Estimated by a model fitted to DFT

With estimated r2SCAN+rVV10, we obtain for P63/mmc VP(10-10) on I-42d CdSiAs2(101) (remark: this method failed a lab check: work of separation) a work of separation (WoS) of 1.02 J m⁻².